Approximate values from a learned model for possibly hypothetical materials (not simulated directly)

We ran ML-r²SCAN on melt-quenched amorphous aluminum magnesium silicon oxide (Al$_{0.45}$Mg$_{0.43}$Si$_{0.12}$O$_{1.345}$) (remark: a learned potential made the glass) and found that its formation energy per atom is -3.00 eV per atom.

When Nb$_5$Al$_3$ (space group No. 193) is calculated with ML-r²SCAN+rVV10, the estimated E$_g$ is 0.00 eV.